# Values estimated by a neural network for known or invented materials (not simulated directly)

[ML-DFT (r2SCAN)] MoBi2Zr3Hf3 (No. 63): heat of formation = -0.3 eV atom⁻¹
[ML-DFT (r2SCAN)] CuAgSbS4 (No. 82): heat of formation = -0.1 eV atom⁻¹
[ML-DFT (r2SCAN)] Si4RuPt3O16 (Pmma): heat of formation = -1.8 eV atom⁻¹
[ML-DFT (r2SCAN)] ZnTiY2As2O2 (No. 12): heat of formation = -2.2 eV atom⁻¹